Estimated by a model fitted to DFT

| Compound | Space group | System | Functional | Result |
|---|---|---|---|---|
| monoclinic ZrO2 | - | nickel substituting for zirconium next to titanium in place of one zirconium atom | ML-predicted HSE06 | binding energy (positive if they attract) (Ni_Zr(0) + Ti_Zr(0) → Ni_Zr–Ti_Zr(0)) 0.23 eV |
| 4H-SiC | P63mc | nearest-neighbour pair of one Mn atom in an interstitial position and an interstitial N atom | ML-estimated HSE06 | binding energy (positive if they attract) (Mn_i(0) + N_i(0) → Mn_i–N_i(0)) 2.38 eV |